Estimates for ideal, clean interfaces

- orthorhombic perovskite NdRhO3 (001) grown on tetragonal SnO2 (101): surrogate r2SCAN+rVV10 work of separation 2.07 J/m²
- monoclinic LaNbO4 (22-1) grown on tetragonal BaS3 (100): surrogate r2SCAN+rVV10 work of separation 0.77 J/m²
- Pm-3m RuAl(100) on F-43m DyNiSb(100): surrogate r2SCAN+rVV10 (remark: this method failed a lab check: work of separation) work of separation 3.69 J/m²
- β-silicon nitride-type Si3N4 (10−10)–Co (0001) interface: surrogate r2SCAN+rVV10 (remark: this method failed its lab check) work of separation 2.56 J/m²